Approximate values from a learned model for possibly hypothetical materials (not calculations)

- amorphous GaYOxNy (Ga:Y = 74:26, O:N = 78:22): ML-r2SCAN meta-GGA (remark: a learned potential made the glass) estimated energy gap including band tails 2.78 eV
- amorphous Ge60Al34Ti6 oxynitride with 12% N: ML-r2SCAN meta-GGA (remark: a learned potential made the glass) estimated energy gap including band tails 2.93 eV
- amorphous La0.5Si0.42Ta0.08O1.79: ML-r2SCAN meta-GGA (remark: a learned potential made the glass) estimated energy gap including band tails 4.40 eV
- amorphous Ge7Si9S84: ML-HSE06 hybrid DFT (remark: a learned potential made the glass) estimated E_g excluding tail states 3.30 eV
- amorphous Al0.42Si0.34Ta0.24O1.91: ML-HSE06 hybrid DFT (remark: a learned potential made the glass) estimated energy gap including band tails 4.98 eV
- amorphous Ge0.12Si0.14As0.12Te0.26Se0.36: ML-HSE06 hybrid DFT (remark: a learned potential made the glass) estimated E_g excluding tail states 1.88 eV
- amorphous SiSrMgOxNy (Si:Sr:Mg = 53:27:20, O:N = 95:5): ML-r2SCAN meta-GGA (remark: a learned potential made the glass) estimated energy gap including band tails 3.86 eV
- amorphous Ge23Te65Se12: ML-HSE06 hybrid DFT (remark: a learned potential made the glass) estimated E_g excluding tail states 1.37 eV
- amorphous La56Si44 oxynitride with 10% N: ML-r2SCAN meta-GGA (remark: a learned potential made the glass) estimated energy gap including band tails 3.77 eV
- amorphous Sb81Ta14La5 oxynitride with 34% N: ML-r2SCAN meta-GGA (remark: a learned potential made the glass) estimated energy gap including band tails 2.08 eV
- amorphous GaLaOxNy (Ga:La = 84:16, O:N = 89:11): ML-r2SCAN meta-GGA (remark: a learned potential made the glass) estimated energy gap including band tails 2.92 eV
- amorphous Ti0.64Al0.25Ta0.11O1.93: ML-r2SCAN meta-GGA (remark: a learned potential made the glass) estimated energy gap including band tails 2.92 eV